CoScS3 (Pnma) was studied in ML-r²SCAN+rVV10 and PBEsol+U, where its ε∞ equals 15.7.
the AlSi3–ZrO2 interface was studied in ML-r2SCAN (remark: a learned potential made the glass; this method failed a lab check), where its effective gate work function φm,eff equals 3.67 eV.
TlAgMgHgTe4(010) surface (P2221, No. 17) was studied in ML-r2SCAN, where its E_vac − E_VBM equals 5.37 eV.
Within ML-r2SCAN, Ta16Si24SnAs7 (P-3m1, No. 164) is found to have a predicted band gap Eg of 0.00 eV.
Co3MnTe4 (P-43m, No. 215) was studied in ML-r²SCAN+U (remark: without LO-TO splitting), where its top zone-centre optical mode equals 233 cm-1.
Within ML-r2SCAN, a stack with a mixed oxide of phosphorus (75%) and scandium (25%) between amorphous SiO2 and amorphous HfO2 (remark: a learned potential made the glass; this method failed a lab check; the HfO2 is largely crystalline) is found to have a ΔVT of -0.395 V.
B2Te3 (I41md, No. 109) was studied in ML-r²SCAN+rVV10, where its bulk elastic modulus equals 40.1 GPa.
LiGaTe2(112) surface (P-4m2, No. 115) was studied in ML-r2SCAN, where its E_vac − E_VBM equals 5.53 eV.
The (111) surface of ZnRhAl2 (Fm-3m) was studied in ML-r2SCAN, where its WF equals 4.30 eV.
The (010) facet of SiFeS(PS4) (Pna21, No. 33) was studied in ML-r2SCAN, where its surface energy per unit area equals 0.12 J/m^2.
Hf2Ni2GaAs (I-42d, No. 122) was studied in ML-r2SCAN, where its electronic part of the relative permittivity at the r²SCAN level equals 19.5.
Within ML-r2SCAN, SrAu2ZnAl (I-4m2, No. 119) is found to have a predicted band gap Eg of 0.00 eV.